# Machine-learning estimates for known or invented materials (not first-principles results)

ML-HSE06 run on ordered Ca0.5Sr0.5Al2O4 (P21/m) finished: static relative permittivity = 9.8